BiZnBe$_2$HfF$_{13}$ (I4$_1$/acd) / ML-r2SCAN / total (electronic + ionic) dielectric constant: 9.1
Pt$_2$FeCrV$_8$Nb (P4/mmm), neutral niobium vacancy ($\mathrm{Vac_{Nb}}$), μ_Nb at the Nb-rich limit / ML-r2SCAN / defect formation energy: 2.87 eV
Y2Pt9Zn (P4/mmm) / ML-r2SCAN / plasma energy: 4.16 eV
Au$_3$CuPd (C2/m) / ML-HSE06 / predicted band-gap energy: 0.00 eV
(104)-oriented TlHg$_6$ surface (P4/mmm) / ML-r2SCAN / energy of carbon adsorption with the regularized-restored SCAN (r²SCAN) functional: 4.80 eV
Ni4In2CoRuO12 (P1), (-122) surface / ML-RPBE / O adsorption energy (RPBE): 1.88 eV
(211)-oriented Fe$_3$Ge$_4$P$_3$ surface (Im$\bar{3}$m) / ML-r2SCAN / specific surface energy: 1.15 J/m²
manganese (P4$_1$32), dilute Al dopant / ML-r2SCAN / solution energy E$_{sol}$ (elemental solute reference): -0.66 eV
IrAc$_6$O$_{12}$ (R$\bar{3}$) / ML-HSE06 / electronic dielectric constant: 4.49
NbBiF$_8$ (P2$_1$/m) / ML-r2SCAN+rVV10 (remark: without LO-TO splitting) / maximum zone-center phonon frequency (no LO-TO splitting): 709 cm^-1
Hf2TaC (P4/nmm), (102) surface / ML-r2SCAN / vacuum work function: 3.98 eV
In0.8125Ga0.1875As0.9375P0.0625/In0.375Al0.625Sb on In0.25Al0.75Sb(001) / ML-HSE06 + SOC (remark: this method failed a lab check) / CBO (In$_{0.375}$Al$_{0.625}$Sb relative to In$_{0.8125}$Ga$_{0.1875}$As$_{0.9375}$P$_{0.0625}$): 1.46 eV
InP/In0.3125Al0.6875As on In0.277Al0.723As(110) / ML-HSE06 + SOC (remark: this method failed a lab check) / CBO (In$_{0.3125}$Al$_{0.6875}$As relative to InP): 0.47 eV
Sc$_2$NiS$_4$ (Pnma) / ML-r2SCAN / direction-averaged phonon thermal conductivity of the isotopically pure crystal at 300 K from the Boltzmann transport equation with r2SCAN: 3.8 W/(m·K)
PtZn on a-HfO$_2$ / ML-r2SCAN (remark: a learned potential made the glass) / work of adhesion W$_{ad}$ for rigid separation: 1.48 J/m²
(105)-oriented Zn$_4$ZrY$_3$ surface (P4/mmm) / ML-RPBE / RPBE adsorption energy of OH: -2.05 eV